Estimated by a model fitted to DFT

C2/m Ni3Sn4(20-1) on Pm-3n V3Sn(110)
functional: estimated r²SCAN+rVV10
work of separation per unit area: 3.92 J m-2

orthorhombic YGe (111)/tetragonal TiH2 (112) interface
functional: estimated r²SCAN+rVV10
work of separation per unit area: 1.69 J m-2

hexagonal MoP (10-11)/tetragonal Ga2Te5 (121) interface
functional: estimated r²SCAN+rVV10
remark: this method failed a lab check: work of separation
work of separation per unit area: 1.72 J m-2

orthorhombic HfSi (110)/bct In (001) interface
functional: estimated r²SCAN+rVV10
work of separation per unit area: 1.65 J m-2

cubic TiIr3 (110)/marcasite-type NiSb2 (010) interface
functional: estimated r²SCAN+rVV10
work of separation per unit area: 3.26 J m-2

orthorhombic CaAg (010)/cubic PbSe (110) interface
functional: estimated r²SCAN+rVV10
remark: this method failed a lab check: work of separation
work of separation per unit area: 1.02 J m-2

I4/m Zr5Te4(110) on P21/c ZrO2(110)
functional: estimated r²SCAN+rVV10
remark: this method failed a lab check: work of separation
work of separation per unit area: 1.18 J m-2

Pm-3m PrMg(100) on Cmcm LaRh(010)
functional: estimated r²SCAN+rVV10
work of separation per unit area: 1.66 J m-2

Fm-3m TaC(100) on Fddd TiSi2(111)
functional: estimated r²SCAN+rVV10
work of separation per unit area: 1.63 J m-2

Ni (001) on InTaO4 (−111) (wolframite type)
functional: estimated r²SCAN+rVV10
remark: this method failed a lab check: a work of adhesion's change between two substrates
interface separation energy: 1.82 J m-2

cubic ThN (100)/orthorhombic ZrGe2 (010) interface
functional: estimated r²SCAN+rVV10
work of separation per unit area: 3.24 J m-2

Ca(111) on Al-ended LiAlO2(101) (γ-LiAlO2 structure)
functional: estimated r²SCAN+rVV10
remark: this method failed a lab check: a work of adhesion's change between two substrates
interface separation energy: 2.21 J m-2

hexagonal Mg (10-10)/rhombohedral ScCl3 (0001) interface
functional: estimated r²SCAN+rVV10
remark: this method failed a lab check: work of separation
work of separation per unit area: 0.16 J m-2

orthorhombic ZrSi (001)/cubic V3Sn (100) interface
functional: estimated r²SCAN+rVV10
work of separation per unit area: 3.79 J m-2

cubic ScSe (100)/CsCl-type VTc (110) interface
functional: estimated r²SCAN+rVV10
work of separation per unit area: 2.22 J m-2

TaN (11-20) [P-6m2]/orthorhombic CaH2 (100) interface
functional: estimated r²SCAN+rVV10
remark: this method failed a lab check: work of separation
work of separation per unit area: 2.28 J m-2

cubic Ge (111)/rhombohedral Cs2O (0001) interface
functional: estimated r²SCAN+rVV10
work of separation per unit area: 0.65 J m-2

face-centered cubic Au (111)/orthorhombic Y4C5 (010) interface
functional: estimated r²SCAN+rVV10
work of separation per unit area: 2.49 J m-2

fcc Cu (111)/tetragonal TaP (101) interface
functional: estimated r²SCAN+rVV10
work of separation per unit area: 3.07 J m-2

Fm-3m Th(100) on Pca21 ZrO2(110)
functional: estimated r²SCAN+rVV10
remark: this method failed a lab check: work of separation
work of separation per unit area: 1.91 J m-2

TiO2 (100) [P42/mnm]/cubic NaCl (100) interface
functional: estimated r²SCAN+rVV10
work of separation per unit area: 0.21 J m-2

hexagonal PtSn (10-10)/cubic LuS (100) interface
functional: estimated r²SCAN+rVV10
work of separation per unit area: 1.65 J m-2

Pm-3m TiRu(110) on P-4m2 InGaAs2(100) [zincblende (110)]
functional: estimated r²SCAN+rVV10
remark: this method failed a lab check: work of separation
work of separation per unit area: 2.69 J m-2

cubic TiIr3 (100)/Co2Si-type Ni2Ge (001) interface
functional: estimated r²SCAN+rVV10
work of separation per unit area: 4.64 J m-2

hexagonal PdTe (10-11)/monoclinic Pt6Si5 (001) interface
functional: estimated r²SCAN+rVV10
work of separation per unit area: 2.04 J m-2

anti-ThCr2Si2-type Gd2BiO2 (001)/rhombohedral CaCN2 (01-12) interface
functional: estimated r²SCAN+rVV10
remark: this method failed a lab check: work of separation
work of separation per unit area: 1.2 J m-2

orthorhombic CaTi2O4 (001)/hexagonal Ru7B3 (10-10) interface
functional: estimated r²SCAN+rVV10
work of separation per unit area: 2.89 J m-2

orthorhombic Ca2Ge (100)/tetragonal ScPO4 (110) interface
functional: estimated r²SCAN+rVV10
work of separation per unit area: 0.8 J m-2

D03-ordered Fe3Al (111)/CsCl-type VTc (111) interface
functional: estimated r²SCAN+rVV10
work of separation per unit area: 6.3 J m-2

trigonal Ta2C (0001)/hexagonal TaSi2 (10-10) interface
functional: estimated r²SCAN+rVV10
work of separation per unit area: 4.41 J m-2

orthorhombic HfSi (110)/cubic LiBr (100) interface
functional: estimated r²SCAN+rVV10
remark: this method failed a lab check: work of separation
work of separation per unit area: 0.46 J m-2

Fm-3m Au(110) on Cmcm ScGe(001)
functional: estimated r²SCAN+rVV10
work of separation per unit area: 2.47 J m-2